Estimates, from a fitted model

ML-estimated band gap [electron-volts]:
TlRb(VSe4)2 1.20
GaLiSb2 0.67
SbBr5 2.19
In3ScNa4Se8 2.26
Cs0.97Rb0.03Cl 8.09
Sr1.8Y0.2FeSbO6 2.35
Ga4Sr4GeSe12 2.43
Li2Si0.6Sn0.4WO6 4.13
Bi2AgSe3Br 0.72
CuSiAgHgS4 1.86
Sc0.05Sb0.95SI 1.84
TbBi3Te6 0.23
ErAl3B3.9N0.1O12 6.76
BrInSe4Sr3 2.71
K2Eu0.2Nd1.8Pd3O10 1.19
SiAgBTe4 1.35